Estimated by a model fitted to DFT

* beta-silicon nitride (space group P63/m), Ti substitutional on Si complexed with a Ti substitutional on Si: surrogate HSE06 hybrid DFT binding energy (positive if they attract) (Fermi level at mid-gap) 0.09 eV
* diamond cubic Si (space group Fd-3m), Zn on Si's site next to interstitial Mn: surrogate HSE06 hybrid DFT binding energy (positive if they attract) (Fermi level at mid-gap) 2.01 eV
* SnO2 (space group P42/mnm), Pd migration by the interstitial mechanism, rutile, charge +1: ML-predicted r2SCAN meta-GGA migration barrier 0.32 eV
* silicon carbide (SiC) (space group F-43m), vacancy-assisted diffusion of substitutional N on Si sites, 3C, charge state +2: ML-r2SCAN meta-GGA migration barrier 6.98 eV
* sinoite (disilicon dinitride oxide), antisite O on the N sublattice complexed with a Mn substitutional on Si: ML-HSE06 hybrid DFT (remark: shallow levels aren't counted) transition level above valence band (0/-1) 2.99 eV
* cubic zinc(II) selenide, antisite Zn on the Se sublattice complexed with a Ca substitutional on Zn: surrogate HSE06 hybrid DFT binding energy (positive if they attract) (Fermi level at the valence band's top) 0.48 eV
* carbon (C) (space group Fd-3m), Y diffusing interstitially, diamond-cubic, charge state +3: ML-estimated r2SCAN meta-GGA migration barrier 2.7 eV
* h-boron nitride (space group P63/mmc), S substitutional on N complexed with a Li substitutional on B: estimated HSE06 hybrid DFT (remark: shallow levels aren't counted) transition level above valence band (0/-1) 1.9 eV
* HfO2 (space group P21/c), As migration by the vacancy mechanism, monoclinic, on Hf's site, paired with a vacancy of Hf, charge -3: surrogate HSE06 hybrid DFT migration barrier 3.54 eV
* zinc blende gallium(III) phosphide, Cl at an interstitial site complexed with a Re substitutional on Ga: ML-predicted HSE06 hybrid DFT (remark: shallow levels aren't counted) transition level above valence band (+2/+1) 0.35 eV
* α-Al2O3 (space group R-3c), Fe on Al's site next to Ge on Al's site: ML-predicted HSE06 hybrid DFT binding energy (positive if they attract) (Fermi level at the valence band's top) -0.96 eV
* InGaZnO4 (space group P2/m), Ga on In's site next to a vacancy of In, an ordered alloy: surrogate HSE06 hybrid DFT binding energy (positive if they attract) (Ga_In(+1) + v_In(0) → Ga_In–v_In(+1)) 0.81 eV